Estimated by a model fitted to DFT

As on O's site next to Zr on Hf's site in monoclinic HfO2 was studied in surrogate HSE06 (remark: shallow levels aren't counted), where its thermodynamic +3/+2 level above the valence band equals 2.08 eV.